Neural-network predictions (not first-principles results):

- Mg₈Cd₇SnS₄Se₁₂ (#1): ML-DD-RSH-CAM with spin-orbit coupling estimated E_g 2.11 eV
- In₂P₃N₇ (#5), (In_P + P_In) defect complex, charge: 0: ML-r2SCAN antisite pair formation energy (nearby sites) 4.55 eV
- Lu₃Cd deposited on HfO₂: ML-r2SCAN (remark: a learned potential made the glass) rigid work of separation 3.87 J m⁻²
- NbMoSi (Fmmm), (012) surface: ML-PBEsol work function 4.31 eV
- C₁₁H₉N₃O₂S (#4): ML-r2SCAN+rVV10 (remark: without LO-TO splitting) highest Γ-point phonon frequency 3265 cm⁻¹
- As₃Au₃Cl₃F₂₀ (#58): ML-HSE06 estimated E_g 2.06 eV
- PrCo(CN)₆ (#194): ML-r2SCAN G-modulus 13.3 GPa
- MgSc₂O₁₈ (#82): ML-r2SCAN α_V/3 at 300 K 31.5 ×10⁻⁶ K⁻¹
- K₃MoN₃ (#63): ML-HSE06 estimated E_g 2.17 eV
- AlP/Zn0.9375Mg0.0625Se on Al0.375Ga0.625P(001): ML-HSE06 + spin-orbit coupling (remark: this method failed a lab check) valence band lineup (AlP measured from Zn₀.₉₃₇₅Mg₀.₀₆₂₅Se) -0.21 eV
- Y₅Ni₂Ag₅Au₈ (#155), neutral vacancy on the Au sublattice, Au-rich: ML-r2SCAN E_f 1.14 eV
- (121)-oriented Sc₃NiN surface (#74): ML-r2SCAN surface energy 1.59 J m⁻²
- melt-quenched amorphous zirconium lithium yttrium oxide (Zr₀.₅₈Li₀.₂₉Y₀.₁₃O₁.₅): ML-r2SCAN (remark: a learned potential made the glass) static relative permittivity 20.1
- amorphous Si13Ge59Se28: ML-r2SCAN+D3 (remark: a learned potential made the glass) estimated energy gap excluding band tails 1.33 eV
- (112̄0)-oriented ScIn₅S₉ surface (#185): ML-r2SCAN surface energy 0.42 J m⁻²
- Ca₇Zn₅Pd₅Pt₂Au (#71): ML-r2SCAN (remark: without LO-TO splitting) highest Γ-point phonon frequency 231 cm⁻¹
- melt-quenched amorphous Hf₂₀.₂Si₁₄O₆₀.₅N₅.₃: ML-r2SCAN+rVV10 (remark: a learned potential made the glass) mass density 6.56 g/cm^3
- melt-quenched amorphous Te-Ge-Se (24 at.% Ge and 19 at.% Se, balance Te): ML-r2SCAN+D3 (remark: a learned potential made the glass) formation energy per atom 0.01 eV/atom
- (001)-oriented ZrWO₅ surface (#15), from the bulk band edges: ML-r2SCAN E_vac − E_VBM 8.47 eV
- melt-quenched amorphous Si₂₉.₄Mg₁₀.₉O₄₀N₁₉.₇: an ML model of a learned potential mass density 2.68 g/cm^3
- KPrSe₂ (#166): ML-r2SCAN and r2SCAN+rVV10 optical dielectric constant 5.17
- V (110)–HfN (110) (rock salt type) interface: ML-r2SCAN+rVV10 (remark: this method failed a lab check) work of interfacial separation per unit area 4.50 J m⁻²
- K₂Te (110) [Fm3̄m] with a Ta (110) [Im3̄m] overlayer: ML-r2SCAN+rVV10 with HSE06 band edges (remark: this method failed a lab check) n-type Schottky barrier height 0.17 eV
- Ba₂MgIn₂Ga₃Pt₇ (#12): ML-r2SCAN bulk modulus K 92 GPa
- amorphous As18Ge25Se57: ML-r2SCAN (remark: a learned potential made the glass) static relative permittivity 10.3
- film of InGaSb₂ (112) [P4̄m2] [zincblende (110)] on BiVO₄ (010) [C2/c]: ML-r2SCAN+rVV10 with HSE06 band edges valence band lineup (InGaSb₂ measured from BiVO₄) 2.88 eV
- amorphous Ge42Mo41Ni17: ML-r2SCAN (remark: a learned potential made the glass) formation energy per atom 0.06 eV/atom
- BaSr₄Au₂ (#11): ML-r2SCAN ΔH_f -0.48 eV/atom
- melt-quenched amorphous C:H (34 at.% H, 2.469 g/cm3): ML-r2SCAN+rVV10 (remark: a learned potential made the glass) formation energy per atom 0.31 eV/atom
- Cu2ZnSiSe4 (Cc), Mn on Zn's site, in the growth that favours it most: ML-r2SCAN with HSE06 band edges (remark: further charges may be stable) formation energy for E_F in the middle of the band gap -0.05 eV
- Y₂GeO₅ (101̄) [C2/c] covered by Cr (110) [Im3̄m]: ML-r2SCAN+rVV10 (remark: this method failed a lab check) interface separation energy 1.83 J m⁻²
- melt-quenched amorphous hafnium silicon aluminum oxide (Hf₀.₆Si₀.₂₈Al₀.₁₂O₁.₉₄): ML-r2SCAN with HSE06's shift (remark: a learned potential made the glass; this method failed a lab check) estimated Tauc band gap 5.79 eV